Predictions of a model fitted to DFT:

## film of TaAs(001) on V2O5(001)
ML-r2SCAN+rVV10 with HSE06 band edges results
remark: this method failed a lab check
electron barrier: 0.2 eV

## CoZnAc2O6 (space group R-3)
ML-r2SCAN+U and HSE06 results
electronic permittivity: 6.0